Machine-learning estimates, not calculations

Fd-3m LaRu2(100) on I-4 Zr3Te(110)
functional: estimated r²SCAN+rVV10
ideal work of separation: 4.1 J/m^2